ML-r2SCAN gives ZrTe3 on a 6H-SiC (0001) substrate an interfacial energy per unit area (γ_int) of 1.47 J m⁻².

ML-HSE06 gives AcCoNbO5 in P-1 an estimated E_gap of 3.71 eV.